sodium vanadium nitride NaV3N4 in Pm-3m by ML-r²SCAN → room-temperature resistivity 69 μΩ-cm
Ir-Ni compound IrNi7 in Fm-3m by ML-GGA-PBEsol → room-temperature resistivity 7.0 μΩ-cm
lead cerium sulfide Pb3CeS7 in Imm2 by ML-r²SCAN+rVV10 → average electron effective mass 25.4 m_0
Cu(001) on BeO(10−10) (wurtzite structure) by ML-r²SCAN+rVV10 with HSE06 band edges → barrier height ΦBn 5.17 eV
gallium sulfide Ga2S3 in Cc, nickel at the gallium position, Δμ at the growth limit of lowest defect ΔHf by ML-r²SCAN with HSE06 band edges (remark: further charges may be stable) → formation energy ΔEf with the Fermi level at the center of the bandgap 0.60 eV
interface of In0.75Al0.25As0.875Sb0.125 with InAlAs (In content 37.5%) on GaAs0.1875P0.8125(001) by ML-HSE06 + SOC (remark: this method failed a lab check) → band offset VBM(first layer) − VBM(second layer) 0.55 eV
KPrP4O12 in C2/c by ML-r²SCAN and HSE06 → total (electronic + ionic) dielectric constant 6.55
potassium silver rhodium chloride KAg2RhCl6 in R-3 by ML-HSE → high-frequency relative permittivity 3.39